Surrogate-model predictions

According to ML-r2SCAN+rVV10, sulvanite-type Cu3TaTe4(110) deposited on γ-Sr2GeSe4(010) has a work of separation per unit area of 0.64 J/m^2.
At the ML-r2SCAN+rVV10 level, the CaO(110)/Fe(110) interface (remark: this method failed a lab check: a work of adhesion's change between two substrates) shows an interface separation energy of 1.78 J/m^2.
At the ML-r2SCAN+rVV10 level, tetragonal FePt(101) deposited on tetragonal Zr2Si(001) shows a work of separation per unit area of 4.04 J/m^2.
According to ML-r2SCAN+rVV10, cubic Mo3Si(111) deposited on cubic SrF2(111) (remark: this method failed a lab check: work of separation) has a work of separation per unit area of 1.35 J/m^2.
According to ML-r2SCAN+rVV10, rock-salt CdO(100) deposited on rhombohedral RbHoO2(10-14) has a work of separation per unit area of 0.97 J/m^2.
According to ML-r2SCAN+rVV10, Fd-3m NdMg2(111) on Fm-3m ScB12(111) has a work of separation per unit area of 3.9 J/m^2.
At the ML-r2SCAN+rVV10 level, rhombohedral LaCuO3(01-12) deposited on CsCl-type NdCd(110) shows a work of separation per unit area of 5.52 J/m^2.
At the ML-r2SCAN+rVV10 level, GaSe(0001) [P63/mmc] deposited on tetragonal RbAgO(110) shows a work of separation per unit area of 0.29 J/m^2.
According to ML-r2SCAN+rVV10, P-62m Pd2Si(0001) on F-43m BP(111)A (remark: this method failed a lab check: work of separation) has a work of separation per unit area of 2.55 J/m^2.
According to ML-r2SCAN+rVV10, bcc Nb(100) deposited on monoclinic As2Te3(100) (remark: this method failed a lab check: work of separation) has a work of separation per unit area of 3.59 J/m^2.
At the ML-r2SCAN+rVV10 level, the B-terminated Ta2B(001)/Cu(001) interface (remark: this method has passed no lab check, and failed one on pairs that react) shows an interface separation energy of 3.86 J/m^2.
According to ML-r2SCAN+rVV10, Fm-3m NbC(100) on Amm2 BaTiO3(100) (remark: this method failed a lab check: work of separation) has a work of separation per unit area of 1.35 J/m^2.
According to ML-r2SCAN+rVV10, B2 TiTc(110) deposited on hexagonal BeO(11-20) (remark: this method failed a lab check: work of separation) has a work of separation per unit area of 1.22 J/m^2.
At the ML-r2SCAN+rVV10 level, hexagonal SrPd5(10-10) deposited on hexagonal Nb3Se4(10-10) shows a work of separation per unit area of 2.09 J/m^2.
According to ML-r2SCAN+rVV10, rock-salt GdSb(100) deposited on rhombohedral BaGeF6(10-10) (remark: this method failed a lab check: work of separation) has a work of separation per unit area of 0.66 J/m^2.
According to ML-r2SCAN+rVV10, trigonal PtSe2(0001) deposited on hexagonal Zr5Si3(10-10) has a work of separation per unit area of 2.29 J/m^2.